Approximate values from a learned model for known or invented materials (not simulated directly):

Calculations on non-crystalline As39Ge5Si7Te43Se6 with ML-r²SCAN+D3 (remark: a learned potential made the glass) yield a ΔE_form of 0.07 eV atom⁻¹.
Calculations on non-crystalline Ga38Ge5S57 with ML-r²SCAN+rVV10 (remark: a learned potential made the glass) yield a Young's modulus E of 44.7 GPa.
Calculations on La3In4PdRh3 (P21/c) with ML-r2SCAN meta-GGA yield a ρ(300 K) of 91 μΩ cm.
Calculations on BeVAgSb3Au5 (P3) with ML-r²SCAN+rVV10 yield an E_form of -0.05 eV atom⁻¹.
With ML-HSE06 hybrid DFT, we obtain for a calcium self-interstitial in Ca3CdS4 (I-42m) (remark: further charges may be stable) a (1+/0) charge transition level above the VBM of 3.28 eV.
Calculations on the (01-12) Ba3ZnNb2O9 surface (P-3m1) (from the bulk band edges) with ML-r2SCAN meta-GGA yield an ionization energy of 5.79 eV.
With ML-r²SCAN+rVV10, we obtain for non-crystalline 64.9SnO2-27SiO2-8.1Al2O3 (mol%) (remark: a learned potential made the glass) a Young's modulus E of 107 GPa.
Calculations on the β-AlGaO3/β-Ga1.75In0.25O3 heterojunction grown on β-Al0.25Ga1.75O3(001) with an ML model of a dielectric-dependent hybrid + SOC (remark: this method failed a lab check) yield a hole barrier from β-AlGaO3 into β-In0.25Ga1.75O3 of -0.13 eV.